Q: What does ML-HSE06 give for the Ba₆Te₃SeS₂(010) surface (C2/m) (from the bulk band edges)?
A: The VBM depth below vacuum is 4.63 eV.

Q: What does ML-HSE06 give for the V₂Th₂O₉(041) surface (Cmce) (from the bulk band edges)?
A: The VBM depth below vacuum is 8.44 eV.

Task: estimate the ML-r²SCAN result for the SnNaBrF₂(001) surface (P2₁/m) (from the bulk band edges).
Answer: VBM depth below vacuum 6.38 eV

Q: What does ML-r²SCAN give for the (021) surface of Ba3CuNb2O9 (P2) (from the bulk band edges)?
A: The VBM depth below vacuum is 4.58 eV.

Task: estimate the ML-r²SCAN result for the TaYO₄(010) surface (P2/c) (from the bulk band edges).
Answer: VBM depth below vacuum 7.98 eV

Task: estimate the ML-HSE06 result for the ZnK₂P(0001) surface (R3̄m) (from the bulk band edges).
Answer: VBM depth below vacuum 2.41 eV

Task: estimate the ML-r2SCAN+rVV10 result for the (10-1) surface of BePdPt3S5 (P1) (from the bulk band edges).
Answer: VBM depth below vacuum 5.71 eV

Task: estimate the ML-r²SCAN result for the Ag₂VS₆As(201̄) surface (C2/m) (from the bulk band edges).
Answer: VBM depth below vacuum 5.79 eV

Q: What does ML-HSE06 give for the Ge₃SiO₈(110) surface (Cmmm) (from the bulk band edges)?
A: The VBM depth below vacuum is 9.56 eV.

Q: What does ML-r²SCAN give for the Cu₅Fe₄Ga₃Tl₂Se₁₀S₄(110) surface (I4̄2d) (from the bulk band edges)?
A: The VBM depth below vacuum is 5.36 eV.

Q: What does ML-r2SCAN+rVV10 give for the (100) surface of Zn2Si2SbAs3 (C2) (from the bulk band edges)?
A: The VBM depth below vacuum is 5.12 eV.

Q: What does ML-r²SCAN give for the MnAg₂Si₂Se₆(010) surface (Pc) (from the bulk band edges)?
A: The VBM depth below vacuum is 5.93 eV.